Estimated by a model fitted to DFT

1. Sn(101) [I41/amd] deposited on WSe2(0001) [P63/mmc]: surrogate r2SCAN+rVV10 (remark: this method failed a lab check: work of separation) work of separation (WoS) 0.38 J m⁻²
2. Mo-terminated Mo3Si(001)–Cr(110) interface: surrogate r2SCAN+rVV10 (remark: this method has passed no lab check, and failed one on pairs that react) interfacial cleavage energy 4.01 J m⁻²
3. Pd(100) [Fm-3m] deposited on Co2Si(101) [Pnma]: surrogate r2SCAN+rVV10 work of separation (WoS) 4.29 J m⁻²
4. TaNi2(001) [I4/mmm] deposited on LaBi(100) [Fm-3m]: surrogate r2SCAN+rVV10 work of separation (WoS) 2.17 J m⁻²
5. Pt(111) [Fm-3m] deposited on InBO3(10-14) [R-3c]: surrogate r2SCAN+rVV10 (remark: this method failed a lab check: work of separation) work of separation (WoS) 1.19 J m⁻²
6. C2/c Cu6Sn5(100) on F-43m TiPtGe(110): surrogate r2SCAN+rVV10 (remark: this method failed a lab check: work of separation) work of separation (WoS) 2.53 J m⁻²
7. Pd3Te2(010) [Cmcm] deposited on GaP(110) [F-43m]: surrogate r2SCAN+rVV10 (remark: this method failed a lab check: work of separation) work of separation (WoS) 1.07 J m⁻²
8. P4/mmm SrNb4O6(001) on P4/mcc NbTe4(100): surrogate r2SCAN+rVV10 work of separation (WoS) 1.18 J m⁻²